# Learned estimates of DFT results

[ML-DFT (r2SCAN)] amorphous SiO2/HfO2 with an oxide layer of 75% Ge and 25% Ti (remark: a learned potential made the glass; this method failed a lab check; the HfO2 is largely crystalline): threshold voltage shift = -0.07 V
[ML-DFT (r2SCAN)] AgSnAuSiS₄ [I4̄, tetragonal]: average linear thermal expansivity at T = 300 K = 11 ×10⁻⁶ K⁻¹
[ML-PBE0] LiMgPdF5 [Pc]: predicted bandgap = 4.4 eV
[ML-r2SCAN with HSE06 band edges] TlHCO₂ [Pnna, orthorhombic], Cl-on-O substitution (remark: further charges may be stable): (+/0) donor level above the valence band = 2.4 eV
[ML-r2SCAN+rVV10] In(NH3)2F3 [C2/m]: formation energy = -1.3 eV/atom
[ML-r2SCAN+rVV10] a-Ta₀.₆₄Al₀.₂₂Te₀.₁₄Ox (remark: a learned potential made the glass): modulus of elasticity = 86 GPa
[ML-DFT (r2SCAN)] Hf₄ScMnSb₂ (100) surface [I4/mcm, tetragonal]: r2SCAN-calculated hydrogen adsorption energy ΔE_H = -1.2 eV
[ML-DFT (r2SCAN)] Ba₂SiS₈O₂₈ [P2₁/c, monoclinic]: formation energy = -1.7 eV/atom
[ML-DFT (r2SCAN)] LiTa₃Os₄ [I4₁/amd, tetragonal]: bulk modulus B = 276 GPa
[ML-r2SCAN+rVV10] Pt₂Ge(101̄0) (P6̄2m) deposited on MgS(100) (Fm3̄m), coincidence cell 2 (remark: this method failed a lab check): work of separation = 1.0 J m-2
[ML-r2SCAN+rVV10] Cu₃Ge(100) (Pmmn) deposited on CuPN₂(100) (I4̄2d) (remark: this method failed a lab check): work of separation = 1.9 J m-2
[ML-r2SCAN with HSE06 band edges] Nb₃Pt/InGaAs₂(001) metal-semiconductor junction (remark: this method failed a lab check): n-SBH = 0.0 eV